Properties predicted by machine learning for materials that may not exist

We ran ML-r²SCAN on amorphous Si38Al37B25 oxide (remark: a learned potential made the glass) and found that its static dielectric constant is 4.88.
We ran ML-HSE06 on interstitial Te in KInTe2 in I4/mcm (remark: further charges may be stable) and found that its trap level E_t − E_v (+/0) is 0.59 eV.
We ran ML-r²SCAN on Rh2Ge/ZnO(000-1) and found that its specific interfacial energy is 1.51 J/m2.
We ran ML-r²SCAN on the (112) surface of Ba2CuUO6 in I4/m and found that its E_vac − E_VBM is 5.40 eV.
When the (01-15) facet of rhombohedral ZnWF6 (zinc tungsten fluoride) in R-3, No. 148 (from the bulk band edges) is calculated with ML-r2SCAN+U, the E_vac − E_VBM is 7.07 eV.
We ran ML-r2SCAN+U on monoclinic In2HfNa2Si3O12 in C2/c, No. 15 and found that its G is 60 GPa.
When Bi2O2(GeO3) in I-4 is calculated with ML-HSE06, the ΔE_f is -1.35 eV atom⁻¹.
We ran ML-r2SCANh on BaSrZr2OS5 in Pmc21 and found that its optical permittivity ε_opt is 6.12.